According to ML-r2SCAN meta-GGA, MnCu4Bi [F-43m] has a bulk modulus of 114 GPa.